Approximate values: calculated results with some random noise added.

In this work, the bulk-to-interface segregation energy ΔE$_{seg}$ (GaN bulk reference) for Sb substituting for N at the Al$_{0.25}$Ga$_{0.75}$N/GaN(0001) heterointerface (0.71 x 10^14 cm^-2) at the approximate DFT-r2SCAN level is -0.04 eV.
With exchange and correlation described by approximate DFT-r2SCAN, the bulk-to-interface segregation energy ΔE$_{seg}$ (GaSb bulk reference) for B substituting for Ga at the InAs/GaSb(001) heterointerface (0.66 x 10^14 cm^-2) is 0.02 eV.
The approximate DFT-r2SCAN value of the bulk-to-interface segregation energy ΔE$_{seg}$ (GaAs bulk reference) for substitutional Be on the Ga or In site at the In$_{0.5}$Ga$_{0.5}$P/GaAs(001) heterointerface (0.78 x 10^14 cm^-2) is 0.0 eV.
With the approximate DFT-HSE06 functional, the interface segregation energy E$_{seg}$ with respect to bulk Si for Li as an interstitial at the interface of Si0.75Ge0.25 on Si(110) (1.19×10¹⁴ per cm²) (remark: the alloy is an ordered stand-in) works out to -0.1 eV.
Method: approximate DFT-r2SCAN; property: interface segregation energy E$_{seg}$ with respect to bulk Si; structure: an interfacial Be_Ge or Be_Si defect in the Ge/Si(110) heterostructure (1.59 x 10^14 cm^-2); value: -1.2 eV.
Based on approximate DFT-r2SCAN, the interface segregation energy E$_{seg}$ with respect to bulk Ge for interstitial Na at the Ge/Si$_{0.25}$Ge$_{0.75}$(001) interface (1.59 x 10^14 cm^-2) (remark: the alloy is an ordered stand-in) is estimated at -0.09 eV.
As for the Si$_{0.75}$Ge$_{0.25}$/Si(001) heterojunction with Ga on an interfacial Ge or Si site (1.69 x 10^14 cm^-2) (remark: the alloy is an ordered stand-in), the interface segregation energy E$_{seg}$ with respect to bulk Si with approximate DFT-HSE06 comes out at about -0.25 eV.
In this work, the bulk-to-interface segregation energy ΔE$_{seg}$ (Si$_{0.5}$Ge$_{0.5}$ bulk reference) for Si$_{0.5}$Ge$_{0.5}$ on Ge(001) with a substitutional Tl impurity (Ge or Si site) at the interface (1.55 x 10^14 cm^-2) (remark: the alloy is an ordered stand-in) at the approximate DFT-r2SCAN level is about -0.23 eV.
For the Si$_{0.5}$Ge$_{0.5}$/Si(001) heterojunction with As on an interfacial Ge or Si site (0.84 x 10^14 cm^-2) (remark: the alloy is an ordered stand-in), the approximate DFT-r2SCAN interface segregation energy E$_{seg}$ with respect to bulk Si is about 0.0 eV.
Modelling substitutional In on the Al or Ga site at the Al$_{0.25}$Ga$_{0.75}$As/GaAs(001) heterointerface (0.78 x 10^14 cm^-2) with approximate DFT-r2SCAN, one finds that the bulk-to-interface segregation energy ΔE$_{seg}$ (Al$_{0.25}$Ga$_{0.75}$As bulk reference) is about 0.00 eV.
For a system consisting of interstitial F at the Si/Si$_{0.75}$Ge$_{0.25}$(001) interface (0.83 x 10^14 cm^-2) (remark: the alloy is an ordered stand-in), the approximate DFT-r2SCAN bulk-to-interface segregation energy ΔE$_{seg}$ (Si$_{0.75}$Ge$_{0.25}$ bulk reference) is about -0.04 eV.
Here the bulk-to-interface segregation energy ΔE$_{seg}$ (GaAs bulk reference) for In$_{0.5}$Ga$_{0.5}$P on GaAs(001) with F incorporated interstitially at the interface (1.56 x 10^14 cm^-2) is given by approximate DFT-HSE06 as -0.2 eV.
With the approximate DFT-r2SCAN functional, the bulk-to-interface segregation energy ΔE$_{seg}$ (Si$_{0.75}$Ge$_{0.25}$ bulk reference) for the Si$_{0.75}$Ge$_{0.25}$/Si(110) heterojunction with Bi on an interfacial Ge or Si site (1.19 x 10^14 cm^-2) (remark: the alloy is an ordered stand-in) works out to about -0.02 eV.
